Surrogate-model predictions

With surrogate r2SCAN+rVV10, we obtain for a Cu3Au (111) coating on zinc blende-structured BN (110) (remark: this method failed its lab check) a work of separation of 1.14 J m⁻².

With surrogate r2SCAN+rVV10, we obtain for P63/mmc Ti(0001) on Pna21 CdP2(010) (remark: this method failed a lab check: work of separation) a work of separation of 2.82 J m⁻².

With surrogate r2SCAN+rVV10, we obtain for TiTe2 (0001) on Cu2SnTe3 (101) a work of separation of 0.39 J m⁻².

With surrogate r2SCAN+rVV10, we obtain for Ti3Se4 (10-10) on Pd2Si (10-10) a work of separation of 1.78 J m⁻².

Calculations on SnO2 (101) on La2Pd2O5 (110) with surrogate r2SCAN+rVV10 yield a work of separation of 1.91 J m⁻².

Calculations on R-3m Sb(0001) on Pm-3m TmTl(100) with surrogate r2SCAN+rVV10 yield a work of separation of 1.84 J m⁻².

With surrogate r2SCAN+rVV10, we obtain for Ni3N (11-21) on TiSe2 (0001) a work of separation of 1.33 J m⁻².

Calculations on Pb2ZrTiO6 (110) [perovskite (100)] on CsF (100) with surrogate r2SCAN+rVV10 yield a work of separation of 1.66 J m⁻².

With surrogate r2SCAN+rVV10, we obtain for Pt3Ge (101) on trigonal SiO2 (10-10) (remark: this method failed a lab check: work of separation) a work of separation of 2.11 J m⁻².

Calculations on AlB2 (10-11) on Ag (111) with surrogate r2SCAN+rVV10 yield a work of separation of 1.78 J m⁻².

Calculations on hexagonal La (0001) on ZrIr3 (111) with surrogate r2SCAN+rVV10 yield a work of separation of 3.65 J m⁻².

With surrogate r2SCAN+rVV10, we obtain for Cu (111) on YB12 (100) a work of separation of 3.01 J m⁻².

With surrogate r2SCAN+rVV10, we obtain for V6C5 (0001) on HfGe2 (010) a work of separation of 3.65 J m⁻².

Calculations on P63/mmc RhTe(10-10) on Pnma PtGe(101) with surrogate r2SCAN+rVV10 yield a work of separation of 1.45 J m⁻².

Calculations on CuAl2 (101) on hexagonal Si3N4 (10-10) with surrogate r2SCAN+rVV10 (remark: this method failed a lab check: work of separation) yield a work of separation of 2.32 J m⁻².

With surrogate r2SCAN+rVV10, we obtain for Hf3Ge2 (111) on MgAu (110) a work of separation of 2.35 J m⁻².

With surrogate r2SCAN+rVV10, we obtain for Cd (0001) on NdAlO3 (10-11) (remark: this method failed a lab check: work of separation) a work of separation of 0.61 J m⁻².

Calculations on Nb5Se4 (110) on YbPd (110) with surrogate r2SCAN+rVV10 yield a work of separation of 1.44 J m⁻².

With surrogate r2SCAN+rVV10, we obtain for MgCu2 (111) on TaB2 (0001) a work of separation of 4.02 J m⁻².

With surrogate r2SCAN+rVV10, we obtain for HoTe (100) on SmRh (111) a work of separation of 2.01 J m⁻².

Calculations on Nd (0001) on BP (110) with surrogate r2SCAN+rVV10 (remark: this method failed a lab check: work of separation) yield a work of separation of 2.6 J m⁻².

With surrogate r2SCAN+rVV10, we obtain for ZnO2H2 (001) on B6O (10-11) a work of separation of 2.81 J m⁻².

With surrogate r2SCAN+rVV10, we obtain for P63/mmc AuSn(10-11) on P-1 Fe3Al2Si3(001) (remark: this method failed a lab check: work of separation) a work of separation of 2.71 J m⁻².

With surrogate r2SCAN+rVV10, we obtain for a Rh (001) coating on NiSi2 (111) (remark: this method has passed no lab check, and failed one on pairs that react) a work of separation of 4.68 J m⁻².